Machine-learning estimates, not calculations

Task: estimate the estimated r²SCAN+rVV10 result for the Lu2Sn2O7(110)/Sr3SiO(100) interface.
Answer: ideal work of separation (W_sep) 1.8 J m-2

Q: What does estimated r²SCAN+rVV10 give for Zn(0001) on Ta2B(101) (CuAl2 structure) (remark: this method has passed no lab check, and failed one on pairs that react)?
A: The separation work is 3.2 J m-2.